Approximate values from a learned model for known or invented materials (not calculations):

Calculations on rhombohedral LuBiO₃ in R3m with ML-r2SCAN + spin-orbit coupling yield a valence spin splitting of 18.4 meV. With ML-r2SCAN + spin-orbit coupling, we obtain for monoclinic Cs₂BaNb₂O₇ in C2/m a valence spin splitting of 0.0 meV. Calculations on Si6H15AgF6N3P in P21/c with ML-r2SCAN + spin-orbit coupling yield a valence spin splitting of 0.0 meV. With ML-r2SCAN + spin-orbit coupling, we obtain for orthorhombic Na₂LiAlAs₂ in Ibam a valence spin splitting of 0.0 meV. With ML-r2SCAN + spin-orbit coupling, we obtain for AlNbO4 in Pnc2 a valence spin splitting of 0.6 meV. Calculations on orthorhombic K₂LiAlAs₂ in Ibam with ML-r2SCAN + spin-orbit coupling yield a valence spin splitting of 0.0 meV. Calculations on monoclinic C₁₂H₁₀MnCl₂N₆S₂ in P2/c with ML-r2SCAN + spin-orbit coupling yield a valence spin splitting of 0.0 meV. With ML-r2SCAN + spin-orbit coupling, we obtain for tetragonal LaBe₃Cl₉ in P-42c a valence spin splitting of 0.2 meV. Calculations on CaBe2WN4 in Pmn21 with ML-r2SCAN + spin-orbit coupling yield a valence spin splitting of 0.1 meV. Calculations on triclinic C₁₀H₈Cu₃I₃N₂Se in P-1 with ML-r2SCAN + spin-orbit coupling yield a valence spin splitting of 0.0 meV. With ML-r2SCAN + spin-orbit coupling, we obtain for trigonal ScFeWO₆ in P-31c a valence spin splitting of 0.0 meV. With ML-r2SCAN + spin-orbit coupling, we obtain for C12H14N2O4W in Pc a valence spin splitting of 0.7 meV. Calculations on orthorhombic Ba₂ThS₄ in Pbam with ML-r2SCAN + spin-orbit coupling yield a valence spin splitting of 0.0 meV. Calculations on tetragonal Cs₃K₂Ga₂B₃H₂₀ in P4₂/nmc with ML-r2SCAN + spin-orbit coupling yield a valence spin splitting of 0.0 meV. Calculations on monoclinic PbSn(AsO₄)₂ in C2/m with ML-r2SCAN + spin-orbit coupling yield a valence spin splitting of 0.0 meV. With ML-r2SCAN + spin-orbit coupling, we obtain for triclinic KBi(ClO₃)₃(OH) in P-1 a valence spin splitting of 0.0 meV.